Estimates from a network trained on simulations for known or invented materials (not first-principles results).

When Sn5Se8 in R-3m is calculated with ML-r2SCAN+rVV10, the density of states at the Fermi energy including spin-orbit interaction is 0.318 per eV per atom.
We ran ML-r2SCAN+rVV10 on SnBiSr2Se5 in Cmc2_1 and found that its density of states at the Fermi energy including spin-orbit interaction is 0.169 per eV per atom.
When YbThB8Pd2 in C2/c is calculated with ML-DFT (r2SCAN), the density of states at the Fermi energy including spin-orbit interaction is 0.513 per eV per atom.
We ran ML-DFT (r2SCAN) on Cr8Y3Ca in R3m and found that its density of states at the Fermi energy including spin-orbit interaction is 0.79 per eV per atom.
When Ta3AuN in Cmcm is calculated with ML-DFT (r2SCAN), the density of states at the Fermi energy including spin-orbit interaction is 0.507 per eV per atom.
When Pt4Sr3Ge2 in C2/m is calculated with ML-DFT (r2SCAN), the density of states at the Fermi energy including spin-orbit interaction is 0.427 per eV per atom.
We ran ML-DFT (r2SCAN) on AlPt2TiSr in I-4m2 and found that its density of states at the Fermi energy including spin-orbit interaction is 0.85 per eV per atom.
When FeNdSc2O8 in Cmmm is calculated with ML-DFT (r2SCAN), the density of states at the Fermi energy including spin-orbit interaction is 0.232 per eV per atom.
When La2CuPtRh4 in Amm2 is calculated with ML-DFT (r2SCAN), the density of states at the Fermi energy including spin-orbit interaction is 0.65 per eV per atom.
We ran ML-DFT (r2SCAN) on GaCuRh6 in P4/mmm and found that its density of states at the Fermi energy including spin-orbit interaction is 1.04 per eV per atom.
We ran ML-r2SCAN+rVV10 on Sb4MoS8 in P-3m1 and found that its density of states at the Fermi energy including spin-orbit interaction is 0.135 per eV per atom.
When MgPdPt6 in P4/mmm is calculated with ML-DFT (r2SCAN), the density of states at the Fermi energy including spin-orbit interaction is 1.04 per eV per atom.